Neural-network predictions:

We ran ML-r2SCAN+rVV10 with HSE06 band edges on cubic Cu3Au(100) on a trigonal MgBr2(0001) substrate (remark: this method failed a lab check) and found that its electron barrier is 1.2 eV.
We ran ML-r2SCAN+rVV10 with HSE06 band edges on hexagonal Mg(10-10) on a CsIBr2(11-20) (R-3m) substrate (remark: this method failed a lab check) and found that its electron barrier is 0.9 eV.
When Cmcm ZrSi2(010) on P3121 Te(10-10) is calculated with ML-r2SCAN+rVV10 with HSE06 band edges (remark: this method failed a lab check), the electron barrier is 0.3 eV.
We ran ML-r2SCAN+rVV10 with HSE06 band edges on tetragonal TiAl(110) on a fluorite-type HgF2(111) substrate, fit 3 (remark: this method failed a lab check) and found that its electron barrier is -0.3 eV.